formula	method	remark	result
Hg0.625Zn0.375Se0.0625Te0.9375/CdSTe (62.5% Te) on MgTe(110)	ML-HSE06+SOC	this method failed a lab check	VBO (Hg0.625Zn0.375Se0.0625Te0.9375 relative to CdS0.375Te0.625) 0.49 eV
BaCl2(100) with an Al(100) overlayer	ML-r2SCAN+rVV10	this method failed a lab check	interfacial work of separation 0.32 J/m2